Estimates, from a fitted model

For each compound: ML-estimated formation enthalpy [eV/atom]; ML-estimated highest optical phonon frequency [cm⁻¹]
Si0.99As0.01O2 = -3.1 1200
CaSeS4 = -0.80 460
NaYBF7 = -3.7 1000
VSb9O25 = -1.6 960
TiCr = -0.04 260
CrP3S2 = -0.48 530
MgH4Br2O2 = -1.4 2800
CsNa7P4O14 = -2.5 1200